ZrSiS/single-layer h-BN junction by ML-r2SCAN+rVV10 → unrelaxed work of separation W_sep 0.3 J/m^2
Re(0001)/single-layer PbI2 junction by ML-r2SCAN+rVV10 → unrelaxed work of separation W_sep 0.7 J/m^2
TaS2/single-layer BiOI junction by ML-r2SCAN+rVV10 → unrelaxed work of separation W_sep 0.2 J/m^2
TiN(100)/single-layer MoSi2N4 junction by ML-r2SCAN+rVV10 → unrelaxed work of separation W_sep 0.5 J/m^2